# Values estimated by a neural network

We ran ML-r2SCAN meta-GGA on BaTcZn₆ (I4/mmm) and found that its reflectance (550 nm) is 54 %.
We ran ML-r2SCAN+rVV10 shifted to the HSE06 gap on Sn₄GeTe₄S (R3m) and found that its refractive index at 589 nm (along c) is 5.6.
We ran ML-r2SCAN meta-GGA on Ga₁₀NiCe₃ (Cmme) and found that its interband ε2 (0.75 eV) is 49.
When AsB₂H₆Cl₃ (P1̄) is calculated with ML-r2SCAN+rVV10 shifted to the HSE06 gap, the onset of direct absorption at 10 per μm is 6.5 eV.